Surrogate-model predictions for known or invented materials (not simulated directly).

With ML-r²SCAN+rVV10 shifted to the HSE06 gap, we obtain for Pb(SeH)I [#186] an onset of direct absorption at 1 per μm of 2.74 eV.
With ML-r2SCAN meta-GGA, we obtain for Y2HfS3OF2 [Cm] a reflectance below the gap of 0.152.
With ML-r2SCAN meta-GGA, we obtain for Li₂Ge(OH)₆ [#14] a r2SCAN gap without the coupling of 5.36 eV.
With ML-r²SCAN + SOC, we obtain for Ge₁₆H₈Te₃ [#31] a valence spin splitting of 7.33 meV.